Task: estimate the ML-DD-RSH-CAM result for a missing oxygen atom (v_O) in bismuthyl fluoride (space group R-3) (remark: further charges may be stable).
Answer: trap level E_t − E_v (0/-) 4.79 eV

Q: What does ML-DFT (r2SCAN) give for the chromium tin selenide Cr2SnSe5 (space group P21/m)?
A: The shear elastic modulus is 19.7 GPa.

Task: estimate the ML-DFT (r2SCAN) result for Ni–Co–Zr glass (87 at.% Ni, 7 at.% Co and 6 at.% Zr) (remark: a learned potential made the glass).
Answer: ρ 8.89 g/cm³

Task: estimate the ML-HSE06+SOC result for the interface of InxGa1−xP (x = 0.625) with In0.5Al0.3125Ga0.1875P (substrate: GaAs(001)) (remark: this method failed a lab check).
Answer: valence band step from the second layer to the first layer 0.22 eV

Task: estimate the ML-GW (G0W0@HSE06) result for ordered Al0.75Ga0.25Sb (space group P-43m).
Answer: estimated band gap E_g 1.29 eV

Q: What does ML-hybrid DFT (HSE06) give for the lithium magnesium oxide LiMg3O8 (space group P21/m)?
A: The high-frequency dielectric constant is 2.74.

Q: What does ML-r2SCAN+rVV10 with HSE06 band edges give for single-layer WSi2N4 supported on zirconium nitride (100) (remark: this method failed a lab check)?
A: The E_c − E_F at the interface is -0.05 eV.

Q: What does ML-HSE06+SOC give for the interface of ZnS1−xTex (x = 0.875) with InxGa1−xAs (x = 0.3125) (substrate: InP(001)) (remark: this method failed a lab check)?
A: The conduction band step from the first layer to the second layer is -1.18 eV.

Task: estimate the ML-hybrid DFT (HSE06) result for the thallium cadmium cobalt fluoride Tl2CdCoF6 (space group R-3m).
Answer: high-frequency dielectric constant 3.02

Task: estimate the ML-hybrid DFT (HSE06) result for Na4Zn3V3O12Cl (space group R3c).
Answer: static k value 6.41

Task: estimate the ML-r2SCAN+rVV10 with HSE06 band edges result for cubic lithium iodide (100) on top of cubic cobalt aluminate (100).
Answer: valence band step from the substrate to the film 0.79 eV

Q: What does ML-r2SCAN with HSE06's shift give for amorphous Ta0.54Zr0.33Hf0.13Ox (remark: a learned potential made the glass; this method failed a lab check)?
A: The estimated optical band gap E_g from the Tauc plot is 4.78 eV.

Q: What does ML-DFT (r2SCAN) give for LiSb3O4Br2 (space group Amm2)?
A: The average electron effective mass is 0.50 m₀.

Task: estimate the ML-r2SCAN+U+rVV10 result for the potassium thallium uranium chloride KTl2UCl6 (space group C2/m).
Answer: hole effective mass m_p* 23.3 m₀

Task: estimate the ML-r2SCAN+rVV10 with HSE06 band edges result for monolayer PdS2 on Au(110) (remark: this method failed a lab check).
Answer: E_c − E_F at the interface 0.51 eV

Task: estimate the ML-DFT (r2SCAN) result for a Ti3Ir/aluminum nitride (0001) Schottky junction.
Answer: interfacial energy 1.48 J/m2